Estimated by a model fitted to DFT

{"formula": "Pm-3m RuAl(100) on Fm-3m Ca(100)", "xc": "surrogate r²SCAN+rVV10", "work of separation [J/m²]": 2.9}
{"formula": "hexagonal boron nitride (0001) covered by chalcopyrite CuBS2(103)", "xc": "surrogate r²SCAN+rVV10", "work of separation [J/m²]": 0.3}
{"formula": "tetragonal magnesium silicon arsenide (110) covered by tetragonal Nb3B2(111)", "xc": "surrogate r²SCAN+rVV10", "remark": "this method failed a lab check: work of separation", "work of separation [J/m²]": 2.9}
{"formula": "Fm-3m Ac(110) on I4mm Pb2ZrTiO6(100) [perovskite (110)]", "xc": "surrogate r²SCAN+rVV10", "remark": "this method failed a lab check: work of separation", "work of separation [J/m²]": 2.8}
{"formula": "Pm-3m HoMg(100) on Fm-3m RbF(100)", "xc": "surrogate r²SCAN+rVV10", "remark": "this method failed a lab check: work of separation", "work of separation [J/m²]": 1}
{"formula": "P6/mmm ScB2(11-20) on I4/mcm Ni2B(211)", "xc": "surrogate r²SCAN+rVV10", "work of separation [J/m²]": 4.3}
{"formula": "P6/mmm MgB2(0001) on Pm-3m LaPd3(111)", "xc": "surrogate r²SCAN+rVV10", "work of separation [J/m²]": 3.1}
{"formula": "orthorhombic potassium cuprate(III) (010) covered by hexagonal molybdenum mononitride (10-10)", "xc": "surrogate r²SCAN+rVV10", "remark": "this method failed a lab check: work of separation", "work of separation [J/m²]": 0.4}
{"formula": "tetragonal zinc gallium selenide (100) covered by tetragonal Zr3Te(100)", "xc": "surrogate r²SCAN+rVV10", "remark": "this method failed a lab check: work of separation", "work of separation [J/m²]": 2.2}
{"formula": "B1 magnesium oxide (100) covered by tetragonal gold(I) iodide (001)", "xc": "surrogate r²SCAN+rVV10", "work of separation [J/m²]": 0.3}
{"formula": "cubic ruthenium disulfide (100) covered by tetragonal Ga2AsP(001) [zincblende (100)]", "xc": "surrogate r²SCAN+rVV10", "work of separation [J/m²]": 1.5}
{"formula": "trigonal magnesium chloride (0001) covered by NaCl-type sodium iodide (100)", "xc": "surrogate r²SCAN+rVV10", "work of separation [J/m²]": 0.2}